Estimates for ideal, clean interfaces

With ML-predicted r²SCAN+rVV10, we obtain for Pm-3n Nb3Ge(100) on Fm-3m PbTe(100) (remark: this method failed a lab check: work of separation) a work of separation of 1.84 J/m².